Machine-learning estimates, not calculations

Calculations on Hf(0001) on LaAlO3(10−10) (rhombohedral perovskite structure) with ML-predicted r²SCAN+rVV10 (remark: this method failed a lab check: a work of adhesion's change between two substrates) yield a reversible work per unit area to separate the interface into two free surfaces of 2.38 J m-2.
Calculations on cubic CaO(100) on an orthorhombic Cs2P3(111) substrate with ML-predicted r²SCAN+rVV10 yield a work per unit area to separate the interface into two free surfaces of 0.3 J m-2.
Calculations on fcc Ag(110) on a tetragonal Ta5Si3(110) substrate with ML-predicted r²SCAN+rVV10 yield a work per unit area to separate the interface into two free surfaces of 2.87 J m-2.
With ML-predicted r²SCAN+rVV10, we obtain for Fd-3m Ge(111) on Pnma YAlO3(100) a work per unit area to separate the interface into two free surfaces of 1.18 J m-2.
With ML-predicted r²SCAN+rVV10, we obtain for cubic YB6(111) on an orthorhombic CaNb2O4(010) substrate (remark: this method failed a lab check: work of separation) a work per unit area to separate the interface into two free surfaces of 0.96 J m-2.
Calculations on I4/m Zr5Te4(100) on F-43m GaSb(110) with ML-predicted r²SCAN+rVV10 (remark: this method failed a lab check: work of separation) yield a work per unit area to separate the interface into two free surfaces of 0.58 J m-2.
With ML-predicted r²SCAN+rVV10, we obtain for cubic CaS(100) on a cubic Na2Se(111) substrate a work per unit area to separate the interface into two free surfaces of 0.49 J m-2.
With ML-predicted r²SCAN+rVV10, we obtain for cubic SrPd2(110) on a monoclinic SrNb2O6(010) substrate (remark: this method failed a lab check: work of separation) a work per unit area to separate the interface into two free surfaces of 1.2 J m-2.